Machine-learning estimates, not calculations

At the ML-estimated r²SCAN+rVV10 level, InPO<sub>4</sub>(011)/Sr<sub>2</sub>Sn(100) shows a work of separation (WoS) of 1.85 J m⁻².
At the ML-estimated r²SCAN+rVV10 level, LuMg(111)/SnSe(100) [Pnma] (remark: this method failed a lab check: work of separation) shows a work of separation (WoS) of 2.22 J m⁻².